These calculated values have been blurred a little, so none is exact

| Crystal | Case | Theory | (+/0) donor level above the valence band [eV] |
|---|---|---|---|
| m-HfO2 | Lu–vacancy complex (Lu_Hf–V_O) | approximate DFT-HSE06 | 3.71 |